Estimated by a model fitted to DFT

surrogate r2SCAN+rVV10 gives a tetragonal WSi$_2$(110)/rhombohedral RbLuO$_2$(0001) stack (remark: this method failed a lab check: work of separation) a work of separation of 0.57 J/m².
surrogate r2SCAN+rVV10 gives a cubic LaS(100)/orthorhombic KCuO$_2$(010) stack (remark: this method failed a lab check: work of separation) a work of separation of 2.69 J/m².
surrogate r2SCAN+rVV10 gives an orthorhombic YGe$_3$(010)/trigonal Nd$_2$O$_2$Se(01$\bar{1}$1) stack (remark: this method failed a lab check: work of separation) a work of separation of 1.38 J/m².
surrogate r2SCAN+rVV10 predicts that an orthorhombic Pt$_2$Ge$_3$(100)/orthorhombic IrSi(010) stack has a work of separation of 3.42 J/m².
surrogate r2SCAN+rVV10 predicts that a hexagonal Ti(10$\bar{1}$0)/orthorhombic FeAl$_3$Si$_2$(100) stack has a work of separation of 3.94 J/m².
surrogate r2SCAN+rVV10 predicts that P4/mmm TiAl(001) on I41/amd ThCl4(101) (remark: this method failed a lab check: work of separation) has a work of separation of 1.18 J/m².
surrogate r2SCAN+rVV10 gives a face-centered cubic Pd(111)/CrB-type TaB(001) stack a work of separation of 4.8 J/m².
surrogate r2SCAN+rVV10 predicts that a cubic ZnGa$_2$O$_4$(111)/hexagonal K$_3$P(10$\bar{1}$0) stack has a work of separation of 2.32 J/m².
surrogate r2SCAN+rVV10 predicts that a cubic V$_3$Sn(100)/M-GdNbO$_4$(110) stack (remark: this method failed a lab check: work of separation) has a work of separation of 1.77 J/m².
surrogate r2SCAN+rVV10 predicts that a tetragonal MoO$_2$(101)/monoclinic Sr$_2$Ru$_3$O$_{10}$(100) stack has a work of separation of 1.69 J/m².
surrogate r2SCAN+rVV10 gives an ilmenite-type CaSnO$_3$(10$\bar{1}$4)/trigonal ZrSe$_2$(0001) stack a work of separation of 0.45 J/m².
surrogate r2SCAN+rVV10 predicts that Mg(0001) on NiSi(210) (MnP structure) (remark: this method has passed no lab check, and failed one on pairs that react) has a work of separation of 2.2 J/m².
surrogate r2SCAN+rVV10 gives Pa-3 FeS2(100) on Fm-3m TbN(100) a work of separation of 1.11 J/m².
surrogate r2SCAN+rVV10 predicts that an orthorhombic TiGe$_2$(111)/cubic CoO(100) stack (remark: this method failed a lab check: work of separation) has a work of separation of 1.06 J/m².
surrogate r2SCAN+rVV10 predicts that a tetragonal BaHfN$_2$(001)/chalcopyrite CuAlTe$_2$(110) stack has a work of separation of 0.62 J/m².
surrogate r2SCAN+rVV10 predicts that a delafossite PtCoO$_2$(0001)/cubic LuPd(110) stack has a work of separation of 5.28 J/m².
surrogate r2SCAN+rVV10 gives a rhombohedral perovskite LaCuO$_3$(01$\bar{1}$2)/orthorhombic BaI$_2$(100) stack (remark: this method failed a lab check: work of separation) a work of separation of 0.46 J/m².
surrogate r2SCAN+rVV10 predicts that a D019 Ti$_3$Al(0001)/monoclinic ScAl$_3$N$_4$(010) [wurtzite (11-20)] stack (remark: this method failed a lab check: work of separation) has a work of separation of 2.57 J/m².
surrogate r2SCAN+rVV10 predicts that Im-3m W(100) on Pm-3m ErMg(111) has a work of separation of 3.62 J/m².
surrogate r2SCAN+rVV10 predicts that the Sb(0001)/C40-structured VSi$_2$(0001) interface (remark: this method has passed no lab check, and failed one on pairs that react) has a work of separation of 1.25 J/m².
surrogate r2SCAN+rVV10 predicts that an orthorhombic CaCl$_2$(110)/cubic antiperovskite Sr$_3$BiN(110) stack has a work of separation of 0.37 J/m².
surrogate r2SCAN+rVV10 predicts that I4/m Ti5Se4(110) on Pm-3m HfIr3(100) has a work of separation of 2.73 J/m².
surrogate r2SCAN+rVV10 predicts that the Zn(0001)/anti-anatase-structured Mo$_2$N(001) interface (remark: this method has passed no lab check, and failed one on pairs that react) has a work of separation of 2.27 J/m².
surrogate r2SCAN+rVV10 predicts that a cubic Nb$_3$Pt(100)/hexagonal AlN(11$\bar{2}$0) stack (remark: this method failed a lab check: work of separation) has a work of separation of 3.15 J/m².